Estimates, from a fitted model

Columns: ML-estimated elastic constant C11 [GPa]; ML-estimated formation enthalpy [eV/atom]
K3CoF5: 71, -2.79
Al0.06Fe2.78O4: 322, -1.73
Y₃Cd₂: 85, -0.33
Fe₀.₄₇₉₄Bi₁.₉₁₇₆Mn₀.₅₈₈O₄: 103, -1.45
EuTi0.9Os0.1O3: 318, -3.38
BeV₃: 225, -0.06
Sc₅Au₃: 150, -0.72
NbRb: 28.7, 0.31
Ag₃Br₂F₉: 40.2, -1.04
IrNi: 401, 0.02
Nb₄Ti₅: 167, -0.03
AlIn₂As₃: 99, -0.39
hexagonal Hg₅Ag₆ (P6₃/mcm, #193): 92, -0.06
Cs₆K₂MgCr₅O₂₀: 53, -2.14
LiBrO₃: 67, -0.74
BOF: 39.2, -2.82
Eu₅Zn₃: 38.3, -0.26
Mo₅SnGe₂: 365, -0.11
Si6Ir23: 485, -0.32
Rb5Zn2CoBr11: 25.8, -1.54
Pr2Ti2O7: 300, -3.62
Ni₀.₉₅Rh₀.₀₅: 267, -0.01
P₀.₈Tl₀.₂: 59, -0.03
La₁.₉Eu₀.₁O₃: 183, -3.74
Hf₀.₉₅Zr₀.₀₅C₀.₉₈: 503, -1.09
NaBiF₄: 97, -2.61
TbAlTe2O7: 129, -2.33
Y₀.₈₅Zr₀.₁₅: 79, -0.07
In₂Si₃O₉: 192, -2.68
Mn₀.₉Cu₀.₁Al₂O₄: 262, -3.09
Ga0.85Sb0.15: 79, -0.05
LiSmF4: 113, -4.05